# Machine-learning estimates for materials that may not exist (not calculations)

According to ML-r²SCAN, Bi3Al5S12 in C2 has an elastic shear modulus of 20 GPa.
According to ML-r2SCAN+rVV10 with HSE06 band edges, Ca2Sn(100)/DyCl3(001) (remark: 4f levels left out) has a valence band discontinuity ΔEv (positive if higher in the film) of 4.7 eV.
At the ML-r2SCAN+rVV10 with HSE06 band edges level, the Au(100)/BiOBr monolayer contact (remark: this method failed a lab check) shows an electron injection barrier of -0.2 eV.
According to ML-r2SCAN+rVV10, the (001) facet of C30H18N6 in P-1 (from the bulk band edges) has an ionization energy of 5.3 eV.
According to ML-r2SCAN+rVV10 with HSE06 band edges, NaRhO2(0001)/Mg3Sb2(0001), fit 2 has a valence band discontinuity ΔEv (positive if higher in the film) of -1.9 eV.
At the ML-RPBE level, the (107) facet of Tm4SnSe3 in I4/mmm shows a N adsorption energy (RPBE) of 0.1 eV.
According to ML-HSE06 + spin-orbit coupling, Al0.6875Ga0.3125As0.1875Sb0.8125/AlAs0.5Sb0.5 on GaSb(001) (remark: this method failed a lab check) has a conduction band discontinuity ΔEc (positive if higher in the second layer) of -0.3 eV.
According to ML-r2SCAN+rVV10, the (112) facet of BiAgSe2 in Pnma (from the bulk band edges) has an ionization energy of 5.4 eV.